1. lithium zinc indium sulfide (LiZn3InS5) (C2), (31-1) surface plane: ML-r²SCAN+rVV10 surface energy 0.7 J/m^2